# Approximate values from a learned model for real and hypothetical materials

ML-HSE06 run on HgMgTe2 [P-4m2], Li at the Hg position (Li_Hg) (remark: further charges may be stable) finished: acceptor level (0/-1) above E_v = 0.06 eV
ML-r2SCAN+rVV10 run on In3BSe6 [P31m], (2-1-12) surface finished: surface energy σ = 0.35 J/m2
ML-HSE06 run on Si4As13PS30 [P21/c] finished: optical dielectric constant = 6.20
ML-r2SCAN+rVV10 with HSE06 band edges run on P3121 BiPO4(0001) on R-3m Bi2Te2Se(0001) finished: valence band discontinuity ΔE_v (positive if higher in BiPO4) = -2.23 eV
ML-r2SCAN+rVV10 run on Cs6Tl2TeI5Cl7 [C2/m] finished: valence-band hole effective mass = 3.4 m_e
ML-r²SCAN run on Sc3Hf/HfO2 gate stack (remark: a learned potential made the glass; this method failed a lab check) finished: metal gate effective work function = 3.37 eV
ML-r²SCAN run on largely disordered Ca3Sc/HfSiO4 gate stack, with 4.5 O/nm² at the interface (remark: a learned potential made the glass) finished: unrelaxed work of adhesion = 2.78 J/m2
ML-r2SCAN+rVV10 run on amorphous Te50Se32Ga18 (remark: a learned potential made the glass) finished: Young's modulus of elasticity = 21.8 GPa
ML-r2SCAN, quasi-harmonic to first order run on Ta3Ti3InSi2IrC2 [P4/mmm] finished: r²SCAN orientation-averaged coefficient of linear thermal expansion at 300 K = 6.8 ×10⁻⁶ K⁻¹
ML-r²SCAN run on amorphous ZnO-GeO2-WO3-SiO2 (molar ratio 61:23:11:5) (remark: a learned potential made the glass) finished: low-frequency dielectric constant = 11.3
ML-r²SCAN run on BaRaTiNbF12 [C2/m] finished: predicted VBM–CBM gap = 0.83 eV
ML-r²SCAN run on TiNi4H [Cmmm] finished: K_0 = 209 GPa
ML-r2SCAN+rVV10 with HSE06 band edges run on film of SrCl2(110) on CuGaSe2(110) finished: valence band discontinuity ΔE_v (positive if higher in SrCl2) = -3.16 eV
ML-r²SCAN run on LiSr2Zr2GaB12 [Pmm2], (012) surface finished: surface energy σ = 1.77 J/m2
ML-r2SCAN, quasi-harmonic to first order run on Sc2CuU3 [P-4m2] finished: r²SCAN orientation-averaged coefficient of linear thermal expansion at 300 K = 10.7 ×10⁻⁶ K⁻¹
ML-r2SCAN+rVV10 with HSE06 band edges run on P63/mmc Re(0001) on Fm-3m SrS(100) (remark: this method failed a lab check) finished: electron injection barrier = 0.50 eV
an ML model of a dielectric-dependent hybrid + SOC run on LaAl0.75Y0.25O3/KNb0.5Sb0.5O3 on NaTa0.25Sb0.75O3(001) (remark: this method failed a lab check) finished: valence band discontinuity ΔE_v (positive if higher in LaAl0.75Y0.25O3) = 0.54 eV
ML-r²SCAN run on strontium pyroniobate [P-1] finished: optical dielectric constant = 3.34
ML-r2SCAN+U run on ScNi2AsO6 [P1] finished: average electron effective mass = 2.17 m_e
ML-r2SCAN with HSE06 band edges run on CaGe/AlGaN2(0001) (remark: this method failed a lab check) finished: electron injection barrier = 1.02 eV
ML-r2SCAN, quasi-harmonic to first order run on Ca4Au3Zn [Pmm2] finished: r²SCAN orientation-averaged coefficient of linear thermal expansion at 300 K = 17.1 ×10⁻⁶ K⁻¹
ML-r²SCAN run on CsMnCdAs2 [Pnma] finished: rigidity modulus = 16.9 GPa
ML-HSE06 run on germanium dioxide(011) [Ibam], from the bulk band edges finished: valence band maximum below the vacuum level = 10.39 eV
ML-PBEsol run on FeCo2Mo [P4/mmm] finished: formation energy = -0.02 eV/atom